Machine-learning estimates, not calculations

Crystal	Method	Remark	Interfacial work of separation [J/m2]
film of HfSi(001) on Ti₅Si₃(101̄0)	surrogate r²SCAN+rVV10	-	3.22
film of TiO(201̄) on Ba₃In₂O₆(001)	surrogate r²SCAN+rVV10	this method failed a lab check: work of separation	1.63
film of NiSi(111) on δ-NbN(100)	surrogate r²SCAN+rVV10	-	2.58
film of Ti₃Ge(110) on Na₃As(0001)	surrogate r²SCAN+rVV10	this method failed a lab check: work of separation	0.91
film of Ti(101̄0) on Al₅C₃N(0001)	surrogate r²SCAN+rVV10	this method failed a lab check: work of separation	2.75
Ti(0001) on Ga2O3(0001) (corundum structure)	surrogate r²SCAN+rVV10	this method failed a lab check: a work of adhesion's change between two substrates	3
CoAl(110)/ReB₂(112̄0)	surrogate r²SCAN+rVV10	this method has passed no lab check, and failed one on pairs that react	4.49
film of Hf₃Ge₂(110) on GdAlO₃(100)	surrogate r²SCAN+rVV10	this method failed a lab check: work of separation	2.66
film of YB₄(001) on LaNbO₄(110)	surrogate r²SCAN+rVV10	this method failed a lab check: work of separation	2.26
film of trigonal SiO₂(011̄1) on MgV₂O₆(001)	surrogate r²SCAN+rVV10	-	1.61
film of bcc W(111) on VIr₃(100)	surrogate r²SCAN+rVV10	-	5.68
film of Cs(100) on Mo₂B(001)	surrogate r²SCAN+rVV10	-	1.18